None of the values below was calculated or measured; each is a machine-learned estimate of what the named method would yield. Some random noise has been added.

The segregation energy (negative when the best interface site is more stable than a site inside the semiconductor) for Bi on a host lattice site where Ti (hcp) meets SiGe(001) (remark: an idealized interface), according to estimated r2SCAN, is about -1.1 eV.
Within estimated r2SCAN, the interface segregation energy (referenced to the dopant inside the semiconductor, negative if the best interface site attracts it) for the Be_Si substitutional defect at the buried interface of Cd-covered Si(110) (remark: an idealized interface) comes to -1.07 eV.
The estimated r2SCAN functional places the interfacial segregation energy for a single Sc interstitial at the interface between LaB6 (relaxed from COD 2104747) and Si(001) (remark: an idealized interface) at -1.64 eV.
Evaluating the dopant segregation energy (positive if the dopant prefers the semiconductor interior to every interface site) for an interstitial Sc atom where RhGa meets SiGe(110) (remark: an idealized interface) with estimated r2SCAN gives -3.2 eV.
For a system consisting of the Ti interstitial at the Si(111) face beneath a layer of PtIn2 (relaxed from COD 9009697) (remark: an idealized interface), the estimated r2SCAN interface segregation energy (referenced to the dopant inside the semiconductor, negative if the best interface site attracts it) is -1.5 eV.
For a system consisting of the amorphous Zr0.9Y0.1O1.95/Si(001) interface with a single Li interstitial (remark: an idealized interface; a learned potential made the glass), the estimated r2SCAN interface segregation energy (lowest-energy interface site minus semiconductor bulk site) is -2.0 eV.
